Values estimated by a neural network:

With ML-r²SCAN, we obtain for the (02-21) face of rhombohedral CoPtS4 in R3c an electron work function of 5.6 eV.
With ML-r²SCAN, we obtain for Pd4AgTl3 in C2/m an elastic shear modulus of 26 GPa.
Calculations on monoclinic Mn2TeBr2 in C2/m with ML-HSEsol (remark: without LO-TO splitting) yield an ω_max(Γ) of 207 cm⁻¹.
Calculations on orthorhombic SrY4Sb2F17 in Pmma with ML-r2SCAN+rVV10 yield a bulk elastic modulus of 74 GPa.
Calculations on the (010) surface of PdCoS4 in P21/c with ML-RPBE yield an energy of nitrogen adsorption with the revised Perdew–Burke–Ernzerhof (RPBE) functional of 1.6 eV.
With ML-r2SCAN+rVV10, we obtain for non-crystalline La0.41Ca0.33Al0.19Zn0.07Ox (remark: a learned potential made the glass) a Young's modulus E of 80 GPa.
Calculations on Zr(0001) on HfGeO4(112) (scheelite structure) with ML-r2SCAN+rVV10 (remark: this method failed a lab check) yield a W_sep of 3.4 J/m².
Calculations on a Se-on-Mg antisite defect in rhombohedral MgZr2SnSe6 in R3 with ML-HSE06 (remark: further charges may be stable) yield a transition level ε(+1/0) measured from the VBM of 0.2 eV.
Calculations on the (101) face of triclinic C9H4OF4 in P1 with ML-RPBE yield an energy of hydrogen adsorption with the revised Perdew–Burke–Ernzerhof (RPBE) functional of 0.6 eV.
With an ML model of a learned potential, we obtain for non-crystalline As–Te (8 at.% As and 92 at.% Te) a density of 5.8 g/cm³.
Calculations on trigonal Ru2TcIn in P-3m1 with ML-r²SCAN yield an E_f of 0.1 eV/atom.
Calculations on orthorhombic Sr3Ga2Br6 in Cmc21 with ML-r²SCAN yield an E_f of -1.8 eV/atom.